InGaBiSb (space group R3m, no. 160), V_Bi× center, Bi-rich by ML-r²SCAN+rVV10 => E_f 1.62 eV
C3H7NO (space group P-1, no. 2) by ML-r²SCAN+rVV10 => conduction-band effective mass 2.8 m_e